Within ML-hybrid DFT (HSE06), trigonal CsPbInF6 (P312) is found to have an estimated energy band gap of 5.76 eV.

Within ML-hybrid DFT (HSE06), CdPdO (F-43m) is found to have an estimated energy band gap of 0.00 eV.

Within ML-hybrid DFT (HSE06), Sr3Sn2CaO9 (C2/m) is found to have an estimated energy band gap of 2.66 eV.

Zr2NiSi4Te2 (I4/mmm) was studied in ML-hybrid DFT (HSE06), where its estimated energy band gap equals 0.00 eV.